Estimates for ideal, clean interfaces

Task: estimate the ML-estimated r2SCAN+rVV10 result for the Fm-3m Pb(100)/Amm2 KNbO3(100) interface (remark: this method failed a lab check: work of separation).
Answer: W_sep 0.26 J m⁻²

Task: estimate the ML-estimated r2SCAN+rVV10 result for the I4_1/a ZrGeO4(001)/Fd-3m Y2Ti2O7(110) interface.
Answer: W_sep 0.88 J m⁻²

Q: What does ML-estimated r2SCAN+rVV10 give for Cd(0001) on Ca-ended CaTiO3(010) (orthorhombic perovskite structure) (remark: this method failed a lab check: a work of adhesion's change between two substrates)?
A: The W_sep is 0.55 J m⁻².

Task: estimate the ML-estimated r2SCAN+rVV10 result for the I4/mmm TaNi2(112)/Fm-3m KCl(100) interface (remark: this method failed a lab check: work of separation).
Answer: W_sep 1.25 J m⁻²

Task: estimate the ML-estimated r2SCAN+rVV10 result for the F-43m ScPtSb(110)/P4_2/mnm ZnF2(100) interface.
Answer: W_sep 1.43 J m⁻²

Q: What does ML-estimated r2SCAN+rVV10 give for the P-3m1 ZrS2(0001)/R-3 ZnPdF6(0001) interface?
A: The W_sep is 0.28 J m⁻².

Task: estimate the ML-estimated r2SCAN+rVV10 result for the P4_2/mnm MoO2(101)/C2/m NbSb2(20-1) interface.
Answer: W_sep 1.16 J m⁻²

Task: estimate the ML-estimated r2SCAN+rVV10 result for the Pm-3m HfRu(111)/P-3m1 HfSe2(0001) interface (remark: this method failed a lab check: work of separation).
Answer: W_sep 1.68 J m⁻²

Q: What does ML-estimated r2SCAN+rVV10 give for Pt(001) on a rock salt-type BaO(110) substrate (remark: this method failed a lab check: a work of adhesion's change between two substrates)?
A: The W_sep is 1.62 J m⁻².

Q: What does ML-estimated r2SCAN+rVV10 give for the I4/mmm Pt2Si(101)/Pmmn Cu3Ge(001) interface?
A: The W_sep is 2.31 J m⁻².

Task: estimate the ML-estimated r2SCAN+rVV10 result for the Cmcm NiB(010)/C2/m BaBiO3(111) interface (remark: this method failed a lab check: work of separation).
Answer: W_sep 1.79 J m⁻²

Q: What does ML-estimated r2SCAN+rVV10 give for the Fm-3m ZrN(100)/Fm-3m Cu(110) interface?
A: The W_sep is 2.18 J m⁻².

Task: estimate the ML-estimated r2SCAN+rVV10 result for the Fd-3m Ti2C(110)/P6/mmm AlB2(10-11) interface.
Answer: W_sep 4.49 J m⁻²

Task: estimate the ML-estimated r2SCAN+rVV10 result for the Im-3m Fe(100)/Amm2 BaTiO3(100) interface (remark: this method failed a lab check: work of separation).
Answer: W_sep 3.21 J m⁻²

Task: estimate the ML-estimated r2SCAN+rVV10 result for the Pm-3m AuZn(110)/Fm-3m TiN(100) interface.
Answer: W_sep 1.45 J m⁻²

Q: What does ML-estimated r2SCAN+rVV10 give for the Pnma Ir2Si(001)/R-3m Bi(0001) interface?
A: The W_sep is 1.79 J m⁻².